Values estimated by a neural network for possibly hypothetical materials (not simulated directly):

formula & symmetry & system & functional & remark & result \\
\hline
BaMgO₇Ta₂ & P-1 & - & ML-r2SCAN & - & total integrated IR intensity 12937 km/mol \\
Pnma GeSe (100) with a Pca2₁ PtGeSe (010) overlayer & - & - & ML-r2SCAN+rVV10 with HSE06 band edges & - & conduction band lineup (PtGeSe measured from GeSe) -0.80 eV \\
As₂MgSn & I-42d & point defect Ga_Sn & ML-r2SCAN with HSE06 band edges & further charges may be stable & (0/1−) defect level below the bottom of the conduction band 1.27 eV \\
B₂Nb₂Sc₁₂Se₆SiTe₆ & P1 & - & ML-r2SCAN & - & lowest-energy plasmon 17.9 eV \\